Within ML-r2SCAN, the Mg-Ir-Al compound MgIr5Al4 [P4/mmm] is found to have an Im ε_inter at ħω = 0.5 eV of 24.
Within ML-r2SCAN, the Zr-Au-Al compound Zr2AuAl [Pmma] is found to have an Im ε_inter at ħω = 0.5 eV of 60.
Within ML-r2SCAN, the Sc-Ni-Ir compound Sc3Ni2Ir [P-3m1] is found to have an Im ε_inter at ħω = 0.5 eV of 80.
Within ML-r2SCAN, the titanium technetium sulfide Ti4Tc2S [Fd-3m] is found to have an Im ε_inter at ħω = 0.5 eV of 76.
Within ML-r2SCAN, the Sr-Au-Ca compound SrAuCa2 [P2_1/m] is found to have an Im ε_inter at ħω = 0.5 eV of 71.
Ta6CuB2Ru5W3 [P4/mbm] was studied in ML-r2SCAN, where its Im ε_inter at ħω = 0.5 eV equals 42.
Within ML-r2SCAN, AgInCu2Pd2Ti2 [P-4m2] is found to have an Im ε_inter at ħω = 0.5 eV of 49.
the cobalt iridium oxide Co2IrO4 [Pmn2_1] was studied in ML-r2SCAN+U, where its Im ε_inter at ħω = 0.5 eV equals 15.